| Formula | Space group | Theory | Color coordinate L* |
|---|---|---|---|
| Sc2Sn3Zn2 | #63 | ML-r2SCAN meta-GGA | 81 |
| YScZn6Rh | Pmm2 | ML-r2SCAN meta-GGA | 78 |